Co$_{4}$GeS$_{8}$ (F$\bar{4}$3m) was studied in ML-r2SCAN, where its high-frequency relative permittivity equals 13.8. Within ML-r2SCAN, MgP$_{6}$N$_{12}$H$_{4}$ (Cmce) is found to have an optical dielectric constant calculated with r2SCAN of 3.74. PbMoF$_{6}$ (P$\bar{1}$) was studied in ML-HSE06, where its high-frequency relative permittivity equals 2.80. RbCdF$_{3}$ (Pm$\bar{3}$m) was studied in ML-HSE06, where its high-frequency relative permittivity equals 2.20. RbNaY$_{2}$O$_{4}$ (C222$_{1}$) was studied in ML-r2SCAN, where its optical dielectric constant calculated with r2SCAN equals 3.45. RbPO$_{3}$NH$_{3}$ (Pnma) was studied in ML-HSE06, where its high-frequency relative permittivity equals 2.35. Sr$_{5}$OS$_{4}$ (R$\bar{3}$m) was studied in ML-r2SCAN, where its optical dielectric constant calculated with r2SCAN equals 4.19. Within ML-r2SCAN, KO$_{3}$H (P1) is found to have an optical dielectric constant calculated with r2SCAN of 2.28. Within ML-r2SCAN, Na$_{2}$AsF$_{5}$ (P2$_{1}$2$_{1}$2$_{1}$) is found to have a high-frequency relative permittivity of 2.12. Within ML-HSE06, Mg$_{2}$Hg$_{2}$Te$_{3}$Se (C2) is found to have a high-frequency relative permittivity of 7.01. ZnV$_{2}$F$_{12}$ (Cmce) was studied in ML-r2SCAN+rVV10 and HSE06, where its high-frequency relative permittivity equals 2.54. Within ML-HSE06, BaLaAgSe$_{3}$ (Cmcm) is found to have a high-frequency relative permittivity of 6.19. CdSiTe3 (I-42d) was studied in ML-r2SCAN+rVV10 and PBEsol+U, where its high-frequency relative permittivity equals 9.2. Nd$_{2}$ThS$_{5}$ (Pbcn) was studied in ML-r2SCAN and r2SCAN+rVV10, where its high-frequency relative permittivity equals 7.31. Within ML-HSE06, AlO$_{2}$ (Pnma) is found to have a high-frequency relative permittivity of 2.87. V2O5 (Pbam) was studied in ML-r2SCAN, where its high-frequency relative permittivity equals 5.45.